Machine-learning estimates, not calculations

When a defect pair of a Cu atom occupying a Ga lattice site and an Y atom occupying a Ga lattice site in zincblende GaAs is calculated with ML-predicted DFT-HSE06, the pairing energy (energy cost of separating the pair) for Fermi level in the middle of the gap is 0.08 eV. When Br<sub>i</sub> diffusion in BN [F-43m] (zinc-blende, q = -1) is calculated with ML-estimated DFT-r2SCAN, the migration barrier is 2.43 eV. We ran ML-DFT-HSE06 on a defect pair of a N atom occupying an O lattice site and a Sn atom occupying a Hf lattice site in monoclinic HfO<sub>2</sub> [P2<sub>1</sub>/c] and found that its pairing energy (energy cost of separating the pair) for (N<sub>O</sub>-Sn<sub>Hf</sub>)<sup>•••••</sup> from N<sub>O</sub><sup>•••••</sup> + Sn<sub>Hf</sub><sup>×</sup> is 0.4 eV. We ran surrogate DFT-HSE06 on a defect pair of a C atom occupying a Ga lattice site and a Cl atom occupying an O lattice site in beta-Ga<sub>2</sub>O<sub>3</sub> and found that its pairing energy (energy cost of separating the pair) for (C<sub>Ga</sub>-Cl<sub>O</sub>)<sup>×</sup> from C<sub>Ga</sub><sup>•</sup> + Cl<sub>O</sub><sup>•</sup> + 2 e⁻ is 0.98 eV. When a defect pair of a Sb atom occupying a Ga lattice site and a N vacancy in alpha-GaN is calculated with ML-DFT-HSE06, the pairing energy (energy cost of separating the pair) for Fermi level in the middle of the gap is -0.3 eV. When a defect pair of a Te atom occupying a C lattice site and an interstitial O atom in 4H-SiC is calculated with ML-DFT-HSE06 (remark: shallow levels aren't counted), the (2+/0) thermodynamic transition level above the valence band edge is 1.4 eV. When a defect pair of a single vacancy and an interstitial Mn atom in diamond cubic Si [Fd-3m] is calculated with ML-predicted DFT-HSE06, the pairing energy (energy cost of separating the pair) for (V<sub>Si</sub>-Mn<sub>i</sub>)′ from V<sub>Si</sub>′ + Mn<sub>i</sub><sup>×</sup> is 2.93 eV. We ran ML-DFT-HSE06 on Al on Ge's site next to Ca on Ge's site in rutile GeO2 [P42/mnm] (remark: shallow levels aren't counted) and found that its (1+/0) thermodynamic transition level above the valence band edge is 0.42 eV. When a defect pair of a Bi atom occupying a Ge lattice site and an interstitial N atom in zincblende Si<sub>0.5</sub>Ge<sub>0.5</sub> (an ordered alloy) is calculated with surrogate DFT-HSE06, the pairing energy (energy cost of separating the pair) for neutral defects is 1.19 eV. We ran surrogate DFT-HSE06 on C on O's site next to Ga on Mg's site in MgO [Fm-3m] and found that its pairing energy (energy cost of separating the pair) for (C<sub>O</sub>-Ga<sub>Mg</sub>)<sup>×</sup> from C<sub>O</sub>′ + Ga<sub>Mg</sub><sup>•</sup> is 1.58 eV. When S on O's site next to Ti on Hf's site in HfZrO4 [Pc] (an ordered alloy) is calculated with ML-predicted DFT-HSE06 (remark: shallow levels aren't counted), the (6+/4+) thermodynamic transition level above the valence band edge is 1.05 eV. We ran ML-predicted DFT-r2SCAN on migration of the Cd<sub>B</sub>–V<sub>B</sub> pair in BAs [F-43m] (zinc-blende, q = -4) and found that its migration barrier is 3.81 eV. When a defect pair of an In atom occupying an Y lattice site and an interstitial C atom in bixbyite Y<sub>2</sub>O<sub>3</sub> is calculated with ML-estimated DFT-HSE06, the pairing energy (energy cost of separating the pair) for (In<sub>Y</sub>-C<sub>i</sub>)<sup>×</sup> from In<sub>Y</sub><sup>×</sup> + C<sub>i</sub><sup>×</sup> is 0.52 eV. We ran ML-DFT-HSE06 on a defect pair of an O atom occupying a P lattice site and a Sb atom occupying an In lattice site in zincblende InP [F-43m] (remark: shallow levels aren't counted) and found that its (1+/0) thermodynamic transition level above the valence band edge is 1.08 eV. When Re<sub>i</sub> diffusion in tungsten selenide WSe<sub>2</sub> [P6<sub>3</sub>/mmc] (bulk 2H, q = +1) is calculated with surrogate DFT-r2SCAN, the migration barrier is 1.59 eV. When Al migration by the interstitial mechanism in LiTaO3 [R3c] (rhombohedral, charge +1) is calculated with estimated DFT-HSE06, the migration barrier is 1.44 eV.